Machine-learning estimates:

When In3O4 in I-43d is calculated with ML-r²SCAN+rVV10, the reflectance (633 nm) is 7.1 %.
We ran ML-r²SCAN on Pd3AgTe in P21/m and found that its reflectance (633 nm) is 56.7 %.
We ran ML-r²SCAN on Zr2Al2Zn3Cu3Ni4 in P3m1 and found that its reflectance (633 nm) is 52.0 %.
When HfCu4Au in F-43m is calculated with ML-r²SCAN, the reflectance (633 nm) is 54.0 %.
When SrW in P4/nmm is calculated with ML-r²SCAN, the reflectance (633 nm) is 47.8 %.
When CoSc₂Si in Im3̄m, #229 is calculated with ML-r²SCAN, the reflectance (633 nm) is 47.9 %.
When CuPdCa₂ in Fm3̄m, #225 is calculated with ML-r²SCAN, the reflectance (633 nm) is 74.4 %.
When InAgBa in Pnma, #62 is calculated with ML-r²SCAN, the reflectance (633 nm) is 56.6 %.
When TiHf₂O in Amm2, #38 is calculated with ML-r²SCAN, the reflectance (633 nm) is 52.5 %.
We ran ML-r²SCAN on Ga₂Pt₂Ti in R3̄m, #166 and found that its reflectance (633 nm) is 51.2 %.
When Cr₈Zn₁₂MgSr in P3̄m1, #164 is calculated with ML-r²SCAN, the reflectance (633 nm) is 58.0 %.
We ran ML-r²SCAN on HoCu2Ir in Imm2 and found that its reflectance (633 nm) is 55.8 %.